## mullite-type Bi2Al4O9(001) grown on monoclinic Gd3BiO3(100), lattice match 2
ML-r2SCAN+rVV10 with HSE06 band edges results
remark: 4f levels left out
hole barrier from the film into the substrate: -3.70 eV

## Pm-3m BaSnO3(110) on Fd-3m Si(110), fit 2
ML-r2SCAN+rVV10 with HSE06 band edges results
hole barrier from the film into the substrate: -2.78 eV

## Fm-3m BaO(100) on P63/mmc MoTe2(0001), fit 2
ML-r2SCAN+rVV10 with HSE06 band edges results
hole barrier from the film into the substrate: 0.11 eV

## cubic Rb3AuO(100) grown on trigonal Sm2O2Se(01-11)
ML-r2SCAN+rVV10 with HSE06 band edges results
remark: 4f levels left out
hole barrier from the film into the substrate: 0.31 eV

## cubic LiCl(100) grown on orthorhombic ScAlO3(100), lattice match 2
ML-r2SCAN+rVV10 with HSE06 band edges results
hole barrier from the film into the substrate: -0.14 eV

## half-Heusler YNiSb(100) grown on anti-Ruddlesden-Popper Ca4P2O(001)
ML-r2SCAN+rVV10 with HSE06 band edges results
hole barrier from the film into the substrate: 1.53 eV

## P63mc InN(10-10) on Pnma Ba3GeO(010), fit 2
ML-r2SCAN+rVV10 with HSE06 band edges results
hole barrier from the film into the substrate: -1.32 eV

## hexagonal InN(10-10) grown on monoclinic HfSe3(001)
ML-r2SCAN+rVV10 with HSE06 band edges results
hole barrier from the film into the substrate: -0.21 eV

## trigonal MgI2(01-11) grown on cubic Si(100), lattice match 2
ML-r2SCAN+rVV10 with HSE06 band edges results
hole barrier from the film into the substrate: -1.72 eV

## InSe(0001) [P6_3/mmc] grown on tetragonal AlInP2(100) [zincblende (110)], lattice match 2
ML-r2SCAN+rVV10 with HSE06 band edges results
hole barrier from the film into the substrate: 0.05 eV

## SiC(110) [F-43m] grown on hexagonal MoSe2(0001), lattice match 2
ML-r2SCAN+rVV10 with HSE06 band edges results
hole barrier from the film into the substrate: -1.06 eV

## SiC(110) [F-43m] grown on chalcopyrite MgGeP2(101)
ML-r2SCAN+rVV10 with HSE06 band edges results
hole barrier from the film into the substrate: -0.62 eV